Machine-learning estimates, not calculations

With ML-estimated r2SCAN+rVV10, we obtain for CaCu5-type YCo5(10-10) with a cubic LaMg2(111) overlayer a work of separation of 3.5 J/m².
Calculations on tetragonal LuVO4(100) with an orthorhombic BaAg2(011) overlayer with ML-estimated r2SCAN+rVV10 (remark: this method failed a lab check: work of separation) yield a work of separation of 0.9 J/m².
With ML-estimated r2SCAN+rVV10, we obtain for cubic NaCl(110) with an orthorhombic ZrPtGe(100) overlayer (remark: this method failed a lab check: work of separation) a work of separation of 1 J/m².
Calculations on Pd(111) on Al2SiO5(101) (andalusite structure) with ML-estimated r2SCAN+rVV10 (remark: this method failed a lab check: a work of adhesion's change between two substrates) yield a work of separation of 0.9 J/m².
Calculations on P4/nmm ZrSiSe(001) on Pnma PdSi(011) with ML-estimated r2SCAN+rVV10 yield a work of separation of 0.7 J/m².
Calculations on I4/mcm TiSb2(101) on I41/amd ScVO4(110) with ML-estimated r2SCAN+rVV10 (remark: this method failed a lab check: work of separation) yield a work of separation of 1 J/m².
Calculations on zinc-blende ZnTe(110) with a tetragonal AgInSe2(103) overlayer with ML-estimated r2SCAN+rVV10 yield a work of separation of 0.4 J/m².
With ML-estimated r2SCAN+rVV10, we obtain for Fm-3m CoSi2(110) on R-3m SrSn2As2(0001) a work of separation of 1.3 J/m².
Calculations on tetragonal Ba2ZnN2(001) with a cubic GaSb(100) overlayer with ML-estimated r2SCAN+rVV10 yield a work of separation of 1.5 J/m².
With ML-estimated r2SCAN+rVV10, we obtain for hexagonal Zr(0001) with a hexagonal Ru(0001) overlayer a work of separation of 5.2 J/m².
Calculations on HfN(001) (rock salt structure) covered by Na(110) with ML-estimated r2SCAN+rVV10 (remark: this method has passed no lab check, and failed one on pairs that react) yield a work of separation of 0.8 J/m².
Calculations on β-TeO3(12-32) with a B2 VTc(110) overlayer with ML-estimated r2SCAN+rVV10 (remark: this method failed a lab check: work of separation) yield a work of separation of 5.3 J/m².
With ML-estimated r2SCAN+rVV10, we obtain for cubic InP(100) with a tetragonal PrOCl(001) overlayer a work of separation of 0.6 J/m².
Calculations on hexagonal V2AlC(0001) with a cubic LaSn3(111) overlayer with ML-estimated r2SCAN+rVV10 yield a work of separation of 3.2 J/m².
Calculations on AlB2-type YSi2(11-20) with a rhombohedral Ni3C(11-23) overlayer with ML-estimated r2SCAN+rVV10 yield a work of separation of 3.2 J/m².
With ML-estimated r2SCAN+rVV10, we obtain for Fd-3m Ag2MoO4(111) on P-3m1 MgAl2C2(0001) a work of separation of 1.3 J/m².
Calculations on C2221 Y3TaO7(110) on P21/c NdCuS2(001) with ML-estimated r2SCAN+rVV10 yield a work of separation of 1.5 J/m².
Calculations on rhombohedral Ga2O3(01-12) with a cubic LaZn(110) overlayer with ML-estimated r2SCAN+rVV10 (remark: this method failed a lab check: work of separation) yield a work of separation of 2.4 J/m².
Calculations on HfGeO4(112) (scheelite structure) covered by Pd(111) with ML-estimated r2SCAN+rVV10 (remark: this method failed a lab check: a work of adhesion's change between two substrates) yield a work of separation of 1.6 J/m².
Calculations on orthorhombic antiperovskite Sr3SiO(010) with a rock-salt CdO(100) overlayer with ML-estimated r2SCAN+rVV10 yield a work of separation of 1.3 J/m².
Calculations on MgTiO3(10−14) (ilmenite structure) covered by NiAl(110) with ML-estimated r2SCAN+rVV10 (remark: this method failed a lab check: a work of adhesion's change between two substrates) yield a work of separation of 1.2 J/m².
Calculations on trirutile ZnSb2O6(101) with a tetragonal Sn(101) overlayer with ML-estimated r2SCAN+rVV10 (remark: this method failed a lab check: work of separation) yield a work of separation of 1.3 J/m².
Calculations on tetragonal Ta5Si3(211) with a hexagonal Zn(10-10) overlayer with ML-estimated r2SCAN+rVV10 yield a work of separation of 3.1 J/m².
Calculations on bcc Mo(110) with an anti-ThCr2Si2-type Gd2BiO2(001) overlayer with ML-estimated r2SCAN+rVV10 yield a work of separation of 2.9 J/m².